- C3 Ir1 N3 Sr3 (P63/m, No. 176): ML-HSE06 birefringence δ 0.244
- Fe6 Se6 Te8 Y9 (C2/m, No. 12): ML-r2SCAN electronic density of states at the Fermi level N(EF) 0.204 per eV per atom
- Zr2In (P21/m): ML-r2SCAN C12 76 GPa
- Rb2NaScO3 (Cmme): ML-r2SCAN+U and HSE06 electronic polarizability volume 12.1 Å³ per formula unit
- Cmcm TiSi2(010) on Fm-3m HgF2(100): ML-r2SCAN+rVV10 interfacial dipole energy -2.97 eV
- Ca1 Ge1 In2 Si1 (R-3m, No. 166): ML-r2SCAN interband part of Im ε(ω) at a photon energy of 3 eV 25.9
- Ca3 Mn1 O9 Ta2 (C2, No. 5): ML-r2SCAN shifted to the HSE06 gap direct-transition absorption coefficient α(589 nm) 0.0 per μm
- orthorhombic Al4CO4(010) on a fluorite ThO2(111) substrate: ML-r2SCAN+rVV10 d_min (film–substrate) 1.84 Å